Al4SiO8 [C2/m], Ru on Al's site, in the growth that favours it most | ML-r2SCAN with HSE06 band edges (remark: further charges may be stable) | ΔH_f (E_F = E_VBM + E_g/2): 1.7 eV
Al2GeTe [I-42d], F-on-Te substitution (FTe) | an ML model of the study of a defect (r2SCAN, against HSE06's band edges) (remark: further charges may be stable) | defect formation energy at mid-gap under the most favorable growth conditions: 2.5 eV
MgSc2S4 [Fd-3m], F on S's site, in the growth that favours it most | ML-r2SCAN with HSE06 band edges (remark: further charges may be stable) | ΔH_f (E_F = E_VBM + E_g/2): 0.2 eV
CaF2 [Fm-3m], interstitial Ag atom (Ag_i) | an ML model of the study of a defect (r2SCAN, against HSE06's band edges) (remark: further charges may be stable) | defect formation energy at mid-gap under the most favorable growth conditions: 3.7 eV
Ho3LiGe2O8F2 [C2/c], Ti-on-Ho substitution (TiHo), at the allowed chemical potentials that minimize its formation energy | ML-r2SCAN with HSE06 band edges (remark: further charges may be stable) | ΔH_f (E_F = E_VBM + E_g/2): 0.8 eV
C32H26O8 [P-1], vacancy on the H sublattice (VH), at the allowed chemical potentials that minimize its formation energy | ML-r2SCAN with HSE06 band edges (remark: further charges may be stable) | ΔH_f (E_F = E_VBM + E_g/2): 1.6 eV
KO3 [P4/mbm], Sr-on-K substitution (SrK) | an ML model of the study of a defect (r2SCAN, against HSE06's band edges) (remark: further charges may be stable) | defect formation energy at mid-gap under the most favorable growth conditions: 0.4 eV
Hf3O3N2 [Cmcm], vacancy on the Hf sublattice (VHf), at the allowed chemical potentials that minimize its formation energy | ML-r2SCAN with HSE06 band edges (remark: further charges may be stable) | ΔH_f (E_F = E_VBM + E_g/2): 6.4 eV
Tb2TeSe2 [Immm], vacancy on the Tb sublattice (VTb), at the allowed chemical potentials that minimize its formation energy | ML-r2SCAN+rVV10 with HSE06 band edges (remark: further charges may be stable) | ΔH_f (E_F = E_VBM + E_g/2): 2.1 eV
ZrSnO3 [R-3], interstitial H | an ML model of the study of a defect (r2SCAN+rVV10, against HSE06's band edges) (remark: further charges may be stable) | defect formation energy at mid-gap under the most favorable growth conditions: 1.4 eV
PtGeSe [Pca2_1], Ir-on-Se substitution (IrSe), at the allowed chemical potentials that minimize its formation energy | ML-r2SCAN with HSE06 band edges (remark: further charges may be stable) | ΔH_f (E_F = E_VBM + E_g/2): 2.2 eV
CaSbO5As [P2_12_12_1], vacancy on the Sb sublattice (VSb), at the allowed chemical potentials that minimize its formation energy | ML-r2SCAN with HSE06 band edges (remark: further charges may be stable) | ΔH_f (E_F = E_VBM + E_g/2): 2.9 eV